# Machine-learning estimates for known or invented materials (not simulated directly)

Compound & Space group & System & Theory & Work function [eV] \\
\hline
Zr$_{5}$As$_{4}$(11$\bar{2}$0) surface & P3, trigonal & - & ML-r2SCAN & 3.74 \\
ZrTh$_{2}$(11$\bar{2}$0) surface & P$\bar{3}$m1, trigonal & - & ML-r2SCAN & 3.48 \\
Hf2TeSe & P-6m2 & (10-11) surface & ML-r2SCAN & 3.35 \\
CrAl$_{5}$(01$\bar{1}$2) surface & R$\bar{3}$c, rhombohedral & - & ML-r2SCAN & 4.20 \\
Nb3Te2 & I4/mmm & (001) surface & ML-rev-vdW-DF2 & 3.97 \\
Zr$_{4}$ZnGaCu$_{2}$(11$\bar{2}$0) surface & P3m1, trigonal & - & ML-PBEsol & 4.11 \\
NiB$_{3}$(10$\bar{5}$) surface & P2$_{1}$, monoclinic & - & ML-r2SCAN & 5.15 \\
AlTh$_{6}$N$_{3}$(100) surface & P2$_{1}$/m, monoclinic & - & ML-r2SCAN & 3.07 \\
Zr$_{4}$CoCu(001) surface & P4/mmm, tetragonal & - & ML-r2SCAN & 4.18 \\
Ag$_{13}$S$_{2}$(010) surface & P$\bar{1}$, triclinic & - & ML-RPBE & 4.33 \\
Ta6MgLi & Pm-3 & (210) surface & ML-r2SCAN & 3.92 \\
AuTaSi2 & C2/c & (22-1) surface & ML-r2SCAN & 4.67 \\